{"formula": "Bi", "sg": "R-3m, #166", "case": "dilute Ag impurity", "xc": "ML-r²SCAN+rVV10", "impurity solution energy relative to its pure element [eV]": 1.09}